A fitted model's guesses for real and hypothetical materials (not first-principles results)

- orthorhombic InK2RbSb2 (No. 72): ML-r2SCAN+rVV10 effective mass of electrons 0.50 m0